Surrogate-model predictions (not calculations):

Y3CoNi2 in Pnma was studied in ML-DFT (r2SCAN), where its shear modulus equals 24.9 GPa.
Within ML-DFT (r2SCAN), the (11-1) face of monoclinic CaTiF6 (calcium hexafluorotitanate) in #12 (from the bulk band edges) is found to have an E_vac − E_VBM of 10.10 eV.
Within ML-hybrid DFT (HSE06), BaCa7Fe16Se2S14O8 in P21 is found to have an electronic dielectric constant of 6.03.
Within ML-DFT (r2SCAN), orthorhombic Sc8Ga3Ag3Ge in #63 is found to have a bulk elastic modulus of 83 GPa.
Pm-3m HfIr3(100) on I41/amd Sn(110) was studied in ML-r²SCAN+rVV10 (remark: this method failed a lab check), where its work per unit area to separate the interface into two free surfaces equals 3.85 J/m².
Within ML-DFT (r2SCAN), cubic MgTiIrIn in #216 is found to have an ion-clamped dielectric constant (r²SCAN) of 21.7.
The (100) surface of In5Al in C2/m was studied in ML-DFT (r2SCAN), where its specific surface energy equals 0.39 J/m².
Within ML-r²SCAN with HSE06 band edges, CaSi on an α-Ga2O3(11-20) substrate (remark: this method failed a lab check) is found to have a barrier height ΦBn of 0.06 eV.